Task: estimate the ML-r²SCAN+rVV10 result for C6H4N3NaO3S [P21/c].
Answer: longitudinal sound speed 4.09 km/s

Q: What does ML-r2SCAN give for Ti2GeSi3 [P-1]?
A: The longitudinal sound speed is 7.52 km/s.

Q: What does ML-r2SCAN give for W4Ge3 [Pmma]?
A: The longitudinal sound speed is 4.99 km/s.

Task: estimate the ML-r2SCAN result for Sr2HgUO6 [P21/c].
Answer: longitudinal sound speed 4.41 km/s

Task: estimate the ML-r2SCAN result for Sr2Sc2Te5 [P21].
Answer: longitudinal sound speed 3.48 km/s

Q: What does ML-r²SCAN+U give for BaMnCa2O8 [P-6m2]?
A: The longitudinal sound speed is 6.00 km/s.

Q: What does ML-r2SCAN give for CaCu3Hf4O12 [Im-3]?
A: The longitudinal sound speed is 6.47 km/s.

Q: What does ML-r2SCAN give for Bi5Pt6O16 [P31m]?
A: The longitudinal sound speed is 3.75 km/s.

Task: estimate the ML-r2SCAN result for Pb5(NbO4)3Cl [P4/nmm].
Answer: longitudinal sound speed 3.93 km/s

Q: What does ML-r2SCAN give for CeOs2RhB2 [Cmmm]?
A: The longitudinal sound speed is 5.66 km/s.

Task: estimate the ML-r2SCAN result for HfAg4In [R-3m].
Answer: longitudinal sound speed 3.68 km/s

Q: What does ML-r2SCAN give for SrZr2P2 [Imma]?
A: The longitudinal sound speed is 5.21 km/s.